These calculated values have been blurred a little, so none is exact.

In the case of the 2D heterostructure LaOCl/WSe2, the CBO (LaOCl relative to WSe2) from approximate r2SCAN+rVV10 with HSE06 band edges is 1.97 eV.
Using approximate r2SCAN+rVV10, we find that the work of separation for P-62m TaN(11-20) on I4/mmm K2HgO2(001) (remark: this method failed a lab check: work of separation) is about 1.07 J/m^2.
Going by approximate HSE06, the binding energy of the complex (positive means attraction) for neutral pair from neutral constituents for a complex of a substitutional gallium impurity at the magnesium site and a magnesium monovacancy in periclase (magnesium oxide) should be about 5.3 eV.
This section concerns Pm-3m TiRu(110) on R-3 ZnPdF6(01-12) (remark: this method failed a lab check: work of separation), whose work of separation in approximate r2SCAN+rVV10 is 4.76 J/m^2.
Checked the approximate r2SCAN dopant segregation energy (interface minus Ge bulk) for Li as an interstitial at the interface of Ge on Si(111) (1.95×10¹⁴ per cm²) and got about -0.05 eV.
We report the approximate r2SCAN dopant segregation energy (interface minus Si bulk) for Ga substituting for Ge or Si at the Si/Si0.75Ge0.25(001) interface (2D concentration of 0.83×10¹⁴ atoms per cm²) (remark: the alloy is an ordered stand-in) as -0.1 eV.
Question: For the 2D heterostructure MoSeS/PdSe2, what is the CBO (MoSeS relative to PdSe2) in approximate r2SCAN+rVV10 with HSE06 band edges? Answer: -0.18 eV.
The approximate PBE0 data give the binding energy of the complex (positive means attraction) for C_O^{6+} + H_i^{+} ⇌ (C_O-H_i)^{7+} for C on O's site next to interstitial H in HfO2 (Pca21) (remark: the host may rearrange around C_O–H_i(+7); C_O–H_i(+7) may not be converged; the host may rearrange around C_O(+6); C_O(+6) may not be converged) as about -1.66 eV.
We consider P-3m1 Ba5Ta4O15(0001) on a Pbam Ca2SnO4(010) substrate, for which the approximate r2SCAN+rVV10 work of separation is 1.12 J/m^2.
Within the approximate r2SCAN (Ansatz, on a learned potential's structure, coarse mesh) approximation, the segregation energy per point defect for a Σ27(115) copper grain boundary with oxygen replacing the host atom at the spacious site in a cell enlarged by a factor of 3 takes the value about -0.1 eV.
The approximate HSE06 E_CBM - E(2-/-) for a complex of a substitutional fluorine impurity at the oxygen site and a substitutional fluorine impurity at the oxygen site in ZrSiO4 (zirconium silicate) (I41/amd) (remark: the host may rearrange around F_O–F_O(-1)) is about 0.35 eV.
Entry for a complex of a substitutional chlorine impurity at the sulfur site and an interstitial hydrogen atom in zinc-blende ZnS: approximate HSE06 binding energy of the complex (positive means attraction) for neutral pair from neutral constituents = 2.97 eV.
This section concerns a complex of a substitutional fluorine impurity at the oxygen site and a substitutional fluorine impurity at the oxygen site in θ-aluminum oxide, whose binding energy of the complex (positive means attraction) for F_O^{-} + F_O^{+} ⇌ (F_O-F_O)^{0} in approximate PBE0 is about 1.20 eV.
The energy to move the impurity from the main interface site to the Ga site in the fourth atomic layer of GaSb obtained with approximate HSE06 for B in place of Ga at the interface of InAs on GaSb(001) (1.33×10¹⁴ per cm²) is about -0.04 eV.
